Surrogate-model predictions

Formula & Space group & Case & Theory & Remark & Result \\
\hline
monoclinic zirconium dioxide & P2_1/c, #14 & Cr_i-Y_Zr associate & surrogate HSE06 & shallow levels aren't counted & ε(−/2−) − Ev 4.97 eV \\
rutile SnO2 & P42/mnm & N on O's site next to Si on Sn's site & ML-HSE06 & shallow levels aren't counted & ε(5+/4+) − Ev 0.52 eV \\
rhombohedral LAO & R-3c, #167 & Hf_Al-Ga_La associate & estimated HSE06 & shallow levels aren't counted & ε(2+/+) − Ev 0.11 eV \\
hexagonal lanthana & P-3m1, #164 & Ta_La-Mo_La associate & ML-predicted HSE06 & shallow levels aren't counted & ε(2−/3−) − Ev 4.97 eV \\